Predictions of a model fitted to DFT for possibly hypothetical materials:

tetragonal Mn12NbCo48W3 [I4/mmm, tetragonal]
functional: ML-r2SCAN meta-GGA
magnetization: 1.928 T

SrMg2TiV2Sn6 [Cmmm]
functional: ML-r2SCAN meta-GGA
universal elastic anisotropy index: 0.184

triclinic LiYAs9Pb12Au4 [P1, triclinic]
functional: ML-r2SCAN meta-GGA
imaginary permittivity ε″ at 633 nm: 28.5

triclinic MnVAg2Rh6 [P1, triclinic]
functional: ML-r2SCAN meta-GGA
energy of cohesion: 4.71 eV atom⁻¹

Si3N4(10−10) (α-silicon nitride type) covered by In(101)
functional: ML-r²SCAN+rVV10
remark: this method failed a lab check
θ_c: 0 degrees

La12Co5Bi [Immm]
functional: ML-r2SCAN meta-GGA
DOS at the Fermi level: 0.71 per eV per atom

orthorhombic Li23PdTe12 [Pmm2, orthorhombic]
functional: ML-r2SCAN meta-GGA
formation energy with SOC: -1.07 eV atom⁻¹

tetragonal ZnSnSiO4 [P4_122, tetragonal]
functional: ML-HSE06 hybrid DFT
refr. index: 2.04

monoclinic CsCuGaF6 [C2/c, monoclinic], at a temperature of 300 K
functional: ML-r2SCAN meta-GGA
κ_lat: 0.98 W/(m·K)

monoclinic NaPdMn2(HPO4)2(PO4) [C2/c, monoclinic]
functional: ML-r²SCAN+U
phonon cutoff frequency: 2738 1/cm

tetragonal AuInSiTe4 [I-4, tetragonal]
functional: ML-GW (G₀W₀@r²SCAN)
estimated smallest same-k valence-to-conduction gap with SOC: 1.47 eV

Cu5SiAsS7 [P21]
functional: ML-r2SCAN meta-GGA
ΔE to next CB (same spin): 0.05 eV

CaY2O4 [Fd-3m]
functional: ML-r2SCAN meta-GGA
estimated smallest direct gap: 4.74 eV

orthorhombic LaRhGe2 [Cmcm, orthorhombic]
functional: ML-r2SCAN meta-GGA
DOS at the Fermi level: 0.466 per eV per atom

LaFe5 [P6/mmm]
functional: ML-r2SCAN meta-GGA
interband ε_2 averaged over 800–2500 nm: 35.4

monoclinic Sr4Ca4LaScGe10 [Cm, monoclinic]
functional: ML-r2SCAN meta-GGA
Im ε_inter at ħω = 1 eV: 12.8